These calculated values have been blurred a little, so none is exact

When a vacancy on the O site beside Zr substituting for Hf in polar orthorhombic HfO2 is calculated with approximate HSE06, the binding energy of the +2 complex is 0.01 eV.